Machine-learning estimates, not calculations

1. Pt(001) on top of CuAl2-structured Ta2Si(112): ML-estimated r2SCAN+rVV10 (remark: this method has passed no lab check, and failed one on pairs that react) interfacial work of separation 5.11 J m-2
2. Cu6Sn5(100)/AgLaOS(102) interface: ML-estimated r2SCAN+rVV10 (remark: this method failed a lab check: work of separation) interfacial work of separation 1.02 J m-2
3. BeO(10-10)/MgF2(110) interface: ML-estimated r2SCAN+rVV10 interfacial work of separation 0.64 J m-2
4. RuSb2(110)/Er2O2Se(01-11) interface: ML-estimated r2SCAN+rVV10 interfacial work of separation 0.47 J m-2
5. Mo3Ge(110)/Bi2Ir2O7(100) interface: ML-estimated r2SCAN+rVV10 interfacial work of separation 3.78 J m-2
6. Ti8C5(01-12)/CrO2(100) interface: ML-estimated r2SCAN+rVV10 interfacial work of separation 4.05 J m-2
7. Ca(001) on top of anti-CdI2-structured Ta2C(01−12): ML-estimated r2SCAN+rVV10 (remark: this method has passed no lab check, and failed one on pairs that react) interfacial work of separation 2.14 J m-2
8. TiAl(110)/Ti2InN(10-10) interface: ML-estimated r2SCAN+rVV10 interfacial work of separation 1.88 J m-2
9. Rb2Se(110)/GaP(110) interface: ML-estimated r2SCAN+rVV10 interfacial work of separation 0.57 J m-2
10. Pb(100)/ScPdSb(110) interface: ML-estimated r2SCAN+rVV10 (remark: this method failed a lab check: work of separation) interfacial work of separation 1.28 J m-2
11. Zr5Si3(10-10)/WSe2(0001) interface: ML-estimated r2SCAN+rVV10 (remark: this method failed a lab check: work of separation) interfacial work of separation 1.47 J m-2
12. V2C(110)/RbHoO2(10-14) interface: ML-estimated r2SCAN+rVV10 (remark: this method failed a lab check: work of separation) interfacial work of separation 1.89 J m-2
13. SrMg2As2(10-11)/PbS(100) interface: ML-estimated r2SCAN+rVV10 interfacial work of separation 0.89 J m-2
14. SnTe(110)/KLaS2(10-14) interface: ML-estimated r2SCAN+rVV10 interfacial work of separation 0.45 J m-2
15. Pd(110)/Ti5Al2C3(0001) interface: ML-estimated r2SCAN+rVV10 interfacial work of separation 5.29 J m-2
16. Ca(001) on top of rock salt-structured HfN(001): ML-estimated r2SCAN+rVV10 (remark: this method has passed no lab check, and failed one on pairs that react) interfacial work of separation 1.38 J m-2